orthorhombic GaNiON (Pca2$_{1}$), at 300 K | ML-r2SCAN meta-GGA | ω at 90% κ$_{ph}$ accumulation: 169 cm^-1
Rb3Nd4TaMo6O28 (P-1), at 300 K | ML-r2SCAN meta-GGA | ω at 90% κ$_{ph}$ accumulation: 192 cm^-1
trigonal CoLaTeO$_{6}$ (P312), at 300 K | ML-r2SCAN+U | ω at 90% κ$_{ph}$ accumulation: 235 cm^-1
tetragonal LaNaS$_{4}$ (P4/nbm), at 300 K | ML-r2SCAN+rVV10 | ω at 90% κ$_{ph}$ accumulation: 127 cm^-1
monoclinic ScCuSrS$_{3}$ (C2/m), at 300 K | ML-r2SCAN meta-GGA | ω at 90% κ$_{ph}$ accumulation: 156 cm^-1
rhombohedral NbCs$_{3}$TeS$_{3}$ (R3m), at 300 K | ML-r2SCAN meta-GGA | ω at 90% κ$_{ph}$ accumulation: 59.6 cm^-1
cubic Ca$_{8}$PoAs$_{4}$S (Fd$\bar{3}$m), at 300 K | ML-r2SCAN+rVV10 | ω at 90% κ$_{ph}$ accumulation: 116 cm^-1
hexagonal Ca$_{3}$AsBO$_{3}$ (P6$_{3}$/mmc), at 300 K | ML-r2SCAN meta-GGA | ω at 90% κ$_{ph}$ accumulation: 203 cm^-1